Every entry in this file is a machine-learned estimate of what the listed functional would return, not a calculated or measured result. Some random noise has been added.

Here the relaxed separation work for the interface between Pt(111) and Pt-ended PtCoO2(0001) (delafossite structure) containing F impurities at 1.3e15 cm⁻² (remark: not checked against measurements) is given by ML-predicted r2SCAN as about 1.3 J/m2.
Using ML-predicted r2SCAN+rVV10, we find that the relaxed work of separation (impurity left on the energetically preferred surface) for Sc(0001) in contact with TaN-ended ε-TaN-type TaN(0001) across an interface containing 11.4 B atoms per square nanometre (remark: this method has passed no lab check, and failed one on pairs that react) is 3.6 J/m2.
Next is a film of Os(0001) on B-ended NbB2(0001) (aluminium diboride structure) with F at a coverage of 1/4 ML at the interface (remark: this method has passed no lab check, and failed one on pairs that react), where ML-predicted r2SCAN+rVV10 puts the impurity-modified work of separation at 1.6 J/m².
For Al3Sc(111) on Al-ended 211 MAX-type V2AlC(0001) with F at a coverage of 1/2 ML trapped beneath the film (remark: this method has passed no lab check, and failed one on pairs that react), the work of separation (relaxed separated slabs minus the joined interface, per unit area, with the impurity on its preferred side) expected from ML-predicted r2SCAN+rVV10 is about 1.2 J/m2.
Estimated impurity-modified work of separation for MoO2(010) (tugarinovite structure) covered first with O at 13.7 atoms per nm² and then with Cu(111) (remark: not checked against measurements) (ML-predicted r2SCAN): 1.85 J/m².
Modelling Pd(111) in contact with WO3(010) (monoclinic tungsten trioxide structure) across an interface containing F at 0.24 monolayer coverage (remark: this method failed a lab check: a work of adhesion's change between two substrates) with ML-predicted r2SCAN+rVV10, one finds that the relaxed separation work (lower of the values for leaving the impurity on the film or on the substrate) is 1.13 J/m².
We consider Pd(111) bonded to WC-ended ζ-Fe2N-type W2C(110) with S at a dose of 9.2e14 cm^-2 in between (remark: this method has passed no lab check, and failed one on pairs that react), for which the ML-predicted r2SCAN+rVV10 film-substrate work of separation (including relaxation, with the impurity remaining on the surface where it is more stable) is 2.1 J/m2.
Here the film-substrate work of separation (including relaxation, with the impurity remaining on the surface where it is more stable) for the Au(111)-on-B-ended aluminium diboride-type NbB2(0001) interface carrying B at a coverage of 1/4 ML (remark: not checked against measurements) is given by ML-predicted r2SCAN as about 1.0 J/m2.
Property: work of separation after relaxation; system: Bi(0001) bonded to CoSi2(111) (fluorite structure) with 7.4 Zr atoms per square nanometre in between (remark: not checked against measurements); ML-predicted r2SCAN value: 2.3 J/m2.
The entry for a layer of TiAl(101) on a substrate of TaN-ended ε-Fe2N-type Ta2N(11-21) with a sheet density of 8.8e14 C atoms per cm² sandwiched between them (remark: not checked against measurements) records the ML-predicted r2SCAN work of adhesion (energy per area to part the interface into relaxed surfaces, leaving the impurity where the energy is lower) as 3.5 J/m².
Density functional theory with ML-predicted r2SCAN puts the work of separation after relaxation for the Ag(111)/TiSi-ended Ti5Si3(10-11) (Mn5Si3 structure) junction incorporating 9.8e14 atoms/cm² of B (remark: not checked against measurements) at 1.5 J/m².
Modelling α-MoB-type MoB(110) covered first with B at 4.0 atoms per nm² and then with Ce(111) (remark: this method has passed no lab check, and failed one on pairs that react) with ML-predicted r2SCAN+rVV10, one finds that the relaxed work of adhesion is 4.0 J/m².
Within ML-predicted r2SCAN, the relaxed separation work for Pb(001) on Ti-ended 211 MAX-type Ti2AlC(0001) with O impurities at 1.0e15 cm⁻² trapped beneath the film (remark: not checked against measurements) comes to about 0.21 J/m².
The relaxed interfacial work of separation obtained with ML-predicted r2SCAN+rVV10 for Ta(110) in contact with B-type pentoxide-type Ta2O5(100) across an interface containing Cl impurities at 1.0e15 cm⁻² (remark: this method failed a lab check: a work of adhesion's change between two substrates) is 0.63 J/m².
